These calculated values have been blurred a little, so none is exact.

The predicted energy relative to the main interface site (in place of Si, in the interior of Si) for the GaP/Si(001) heterojunction with S replacing an interfacial Si atom (1.69×10¹⁴ cm⁻²), using approximate HSE, is 0.4 eV.
Estimated energy relative to the main interface site (in place of In, in the second atomic layer of In0.5Ga0.5As) for substitutional Zn on the Al, Ga or In site at the In0.5Al0.5As/In0.5Ga0.5As(001) heterointerface (1.44×10¹⁴ cm⁻²) (approximate r²SCAN): 0.1 eV.
The short answer is that the approximate HSE energy relative to the main interface site (in place of In, in the first atomic layer of InP) for B substituting for Al or In at the In0.5Al0.5As/InP(001) interface (1.43×10¹⁴ cm⁻²) is 0.02 eV.
For Te incorporated on the As sublattice at the In0.5Al0.5As-on-In0.5Ga0.5As(001) interface (1.44×10¹⁴ cm⁻²), we find the approximate HSE energy relative to the main interface site (in place of As, in the first atomic layer of In0.5Ga0.5As) to be about 0.07 eV.
Approximate r²SCAN predicts the energy relative to the main interface site (in place of Si, in the interior of Si) for the GaP/Si(001) heterojunction with In replacing an interfacial Si atom (1.69×10¹⁴ cm⁻²) to be 0.87 eV.
Turning to the Si0.5Ge0.5/Si(110) heterostructure with an interfacial Ge or Si atom replaced by S (1.19×10¹⁴ cm⁻²) (remark: the alloy is an ordered stand-in), the approximate r²SCAN energy relative to the main interface site (in place of Si, in the first atomic layer of Si) amounts to 0.1 eV.
Question: For Si substituting for Ga or In at the In0.5Ga0.5As/InP(001) interface (1.43×10¹⁴ cm⁻²) (remark: another sort of site lies lower), what is the energy relative to the main interface site (in place of Ga, in the interior of In0.5Ga0.5As) in approximate r²SCAN? Answer: about 0.07 eV.
For Ge in place of Al, Ga or In at the interface of In0.5Al0.5As on In0.5Ga0.5As(001) (1.44×10¹⁴ per cm²), the approximate r²SCAN energy relative to the main interface site (in place of Ga, in the second atomic layer of In0.5Ga0.5As) is 0.05 eV.
